crystal & symmetry & theory & result \\
\hline
Nb$_6$Ta$_5$Cr & No. 71 & ML-r2SCAN & universal elastic anisotropy (A$_U$) 0.195 \\
Nb$_2$Ti$_2$YLaO$_{12}$ & No. 7 & ML-r2SCAN & average LO phonon energy 77.5 meV \\